Output of a DFT surrogate for possibly hypothetical materials (not first-principles results)

Q: What does ML-r²SCAN+rVV10 give for the Pb(111)–YAlO3(010) interface (remark: this method failed a lab check)?
A: The ideal work of separation (W_sep) is 1.2 J/m².

Task: estimate the ML-HSE06 with spin–orbit coupling result for the InxGa1−xAs (x = 0.9375)/Cd0.0625Mg0.9375S0.6875Se0.3125 heterojunction, coherently strained to (110)-oriented InP (remark: this method failed a lab check).
Answer: E_v(In0.9375Ga0.0625As) - E_v(Cd0.0625Mg0.9375S0.6875Se0.3125) 2.1 eV

Task: estimate the ML-r²SCAN+rVV10 result for bilayer TaCoTe4 (remark: this method failed a lab check).
Answer: interfacial work of separation 0.36 J/m²

Task: estimate the ML-DFT-HSE06 result for Li4HfTe4 (space group I-42m, no. 121).
Answer: estimated VBM–CBM gap 3.0 eV